| formula | functional | remark | E$_{form}$ [eV per atom] |
|---|---|---|---|
| amorphous Ta44Si43W13 oxynitride with 50% N | ML-r²SCAN+rVV10 | a learned potential made the glass | -1.91 |
| glassy Hf$_{23.7}$Mg$_{9.5}$Zr$_{3.3}$O$_{63.5}$ | ML-r²SCAN+rVV10 | a learned potential made the glass | -3.58 |
| amorphous Nb64La36 oxide | ML-r²SCAN+rVV10 | a learned potential made the glass | -3.22 |
| glassy Si$_{21.7}$Sr$_{11.7}$P$_{3.3}$O$_{63.3}$ | ML-r²SCAN+rVV10 | a learned potential made the glass | -3.07 |